According to ML-HSE06 hybrid DFT, K<sub>2</sub>Fe<sub>2</sub>Si<sub>3</sub>Pd<sub>6</sub>Se<sub>16</sub> (Cmc2<sub>1</sub>, #36) has an estimated least direct gap of 1.60 eV.
According to ML-r²SCAN+U, NpSiO<sub>4</sub> (P2<sub>1</sub>/c, #14) has an estimated least direct gap of 2.13 eV.
At the ML-r²SCAN+rVV10 level, B<sub>12</sub>H<sub>20</sub>O<sub>4</sub> (P2<sub>1</sub>, #4) shows an estimated least direct gap of 5.09 eV.
At the ML-HSEsol level, Rb<sub>2</sub>Li<sub>2</sub>SeS (Pmma, #51) shows an estimated least direct gap of 3.39 eV.
At the ML-HSE06 hybrid DFT level, C<sub>34</sub>H<sub>32</sub>Ta<sub>4</sub>O<sub>8</sub>Cd<sub>2</sub> (P-1, #2) shows an estimated least direct gap of 3.97 eV.
At the ML-HSE06 hybrid DFT level, Ni<sub>2</sub>In<sub>2</sub>Te<sub>7</sub> (Fd-3m, #227) shows an estimated least direct gap of 0.54 eV.
At the ML-r²SCAN+rVV10 level, C16H14F2O (P21/m) shows an estimated least direct gap of 2.79 eV.
According to ML-HSE06 hybrid DFT, Rb<sub>2</sub>CoTe<sub>2</sub> (Ibam, #72) has an estimated least direct gap of 2.79 eV.
According to ML-r²SCAN+rVV10, CsCdAs (Pnma, #62) has an estimated least direct gap of 0.79 eV.
According to ML-HSE06 hybrid DFT, Bi6MoO9Cl6 (Pc) has an estimated least direct gap of 2.83 eV.
According to ML-r2SCAN meta-GGA, Ca(NH<sub>2</sub>)F (Pmm2, #25) has an estimated least direct gap of 4.00 eV.
According to ML-HSE06 hybrid DFT, Sr3LaCr2Mo2O12 (Pm) has an estimated least direct gap of 1.32 eV.
At the ML-r2SCAN meta-GGA level, NaBi3O2(PO4)2 (P1) shows an estimated least direct gap of 3.93 eV.
At the ML-r2SCAN meta-GGA level, CdGe<sub>6</sub>O<sub>13</sub> (P-1, #2) shows an estimated least direct gap of 2.80 eV.
At the ML-r2SCAN meta-GGA level, K<sub>2</sub>InO<sub>5</sub> (P2<sub>1</sub>/c, #14) shows an estimated least direct gap of 2.50 eV.
At the ML-r²SCAN+rVV10 level, LaAuHfTe<sub>4</sub> (C2/m, #12) shows an estimated least direct gap of 0.38 eV.